Estimated by a model fitted to DFT

| Formula | Space group | Case | Theory | Remark | Result |
|---|---|---|---|---|---|
| wurtzite AlN | P63mc | Fe_Al-Y_Al complex | estimated HSE06 | shallow levels aren't counted | ε(+1/0) referenced to the valence band edge 0.55 eV |
| 4H-SiC | - | nearest-neighbor pair of O substituting for C and substitutional Al on the C sublattice | ML-estimated HSE06 | shallow levels aren't counted | transition level for +1/0 relative to the VBM 2.43 eV |
| Hf0.5Zr0.5O2 in hafnia's polar orthorhombic form, with Hf and Zr in alternate (001) planes | - | Ti_Zr substitution next to a Na interstitial | ML-HSE06 | - | binding energy for E_F pinned at the conduction band's bottom 0.36 eV |
| α-Al2O3 | - | Ge in place of one Al atom paired with Sb on the Al site | ML-estimated HSE06 | - | equilibrium binding energy at mid-gap -0.82 eV |
| wurtzite GaN | - | arsenic replacing a nitrogen atom next to a fluorine atom at an interstitial site | ML-HSE06 | - | association energy for As_N(+1) + F_i(+1) → As_N–F_i(+2) 1.42 eV |
| β-Ga2O3 | - | Mn on the Ga site paired with a Re_Ga substitution | ML-HSE06 | - | stabilization energy of the pair in Mn_Ga(0) + Re_Ga(+1) → Mn_Ga–Re_Ga(+1) 0.63 eV |
| beta-Si3N4 | - | 1NN complex of O substituting for N with Y on the Si sublattice | ML-HSE06 | shallow levels aren't counted | -2/-4 level below the conduction band minimum 0.11 eV |
| monoclinic HfO2 | P21/c | Si_Hf-Na_i pair | ML-predicted HSE06 | - | binding energy (positive if they attract) (Si_Hf(-1) + Na_i(+1) → Si_Hf–Na_i(0)) 1.07 eV |
| bixbyite In2O3 | - | Ca_In-K_In pair | ML-predicted HSE06 | - | binding energy with pair and constituents neutral 1.2 eV |
| cuprite Cu2O | - | complex of Hf in place of one Cu atom and a vacant O site | ML-predicted HSE06 | shallow levels aren't counted | transition level above valence band (+1/0) 1.46 eV |
| orthorhombic Si2N2O | - | Ba_Si substitution paired with Sc in place of one Si atom | ML-predicted HSE06 | shallow levels aren't counted | ε(+2/+1) referenced to the valence band edge 0.18 eV |
| bulk 2H-WSe2 | - | Se_i defect next to one Lu atom in place of a host W atom | estimated HSE06 | - | binding energy for Lu_W(-2) + Se_i(0) → Lu_W–Se_i(-2) 0.29 eV |
| InGaZnO4 | P2/m | +1 state of I_i, ordered crystalline | estimated HSE06 | - | activation energy for migration 0.7 eV |
| zinc-blende GaSb | F-43m | vacancy of Sb next to interstitial Cu | ML-predicted HSE06 | - | binding energy associated with v_Sb(-1) + Cu_i(+1) + e⁻ → v_Sb–Cu_i(-1) 1.14 eV |
| 2H-MoS2 | P63/mmc | complex of magnesium on the molybdenum site and a phosphorus atom occupying a sulfur site | ML-estimated HSE06 | - | binding energy (positive if they attract) (Fermi level at the conduction band's bottom) -1.16 eV |
| ZB GaAs | - | single Mn atom replacing Ga as a nearest neighbour of As on the Ga sublattice | ML-HSE06 | - | binding energy with the Fermi level at mid-gap 0.51 eV |
| Y2O3 | Ia-3 | vacancy-mediated Hf diffusion, bixbyite, on Y's site, paired with a vacancy of Y, charge -2 | ML-estimated r2SCAN | - | kinetic barrier to long-range diffusion 3.19 eV |
| tetragonal SrTiO3 | I4/mcm | first-neighbour pair formed by one B atom in place of a host Sr atom and the Al_Ti substitutional defect | surrogate HSE06 | shallow levels aren't counted | transition level above valence band (0/-2) 3.21 eV |
| zircon-type HfSiO4 | - | first-neighbour pair formed by a single Zn atom replacing Si and substitutional Ga on the Hf site | ML-predicted HSE06 | shallow levels aren't counted | -2/-3 thermodynamic level below the CBM 4.91 eV |
| wurtzite ZnO | P63mc | Na on the Zn sublattice directly beside substitutional C on the O site | estimated HSE06 | - | binding energy associated with C_O(+4) + Na_Zn(-1) → C_O–Na_Zn(+3) 2.8 eV |
| silicon | - | Cr_i-Mn_i pair | surrogate HSE06 | - | binding energy when E_F lies at the valence band's top -0.06 eV |
| monoclinic ZrO2 | - | substitutional In on the Zr sublattice beside Cd on the Zr site | ML-HSE06 | - | energy gain upon Cd_Zr(0) + In_Zr(0) → Cd_Zr–In_Zr(0) 0.8 eV |
| diamond-cubic Ge | - | Ga_Ge-O_i pair | ML-HSE06 | - | pair binding energy for a Fermi level at the conduction band's bottom 0.12 eV |
| α-quartz SiO2 | - | Sn replacing a Si atom next to Y replacing a Si atom | ML-HSE06 | - | binding energy in the neutral charge state 0.27 eV |